Crystal  Symmetry  Method  Result
In2ICl3  P4/nmm, tetragonal  ML-r2SCAN and r2SCAN+rVV10  ε_inf 4.39
Bi2MnPdO6  C2/c, monoclinic  ML-r2SCAN+U and PBEsol+U  ε_inf 12.9
KYTe2  R-3m, rhombohedral  ML-r2SCAN meta-GGA  high-frequency dielectric constant ε_∞ (r2SCAN) 5.83
Y2AsN  I-42d, tetragonal  ML-r2SCAN and r2SCAN+rVV10  ε_inf 9.6
Cs2Li2GeO4  Ibam, orthorhombic  ML-HSE06, on the structure from r2SCAN+U  ε_inf 2.91
Hg3SbI3  Pm, monoclinic  ML-HSE06 hybrid DFT  ε_inf 7.12
Ca2Al2S5  I-4m2, tetragonal  ML-r2SCAN and r2SCAN+rVV10  ε_inf 4.63
Al2VSiSe5S2  P-6m2  ML-r2SCAN+U+rVV10 and HSE06  ε_inf 7.39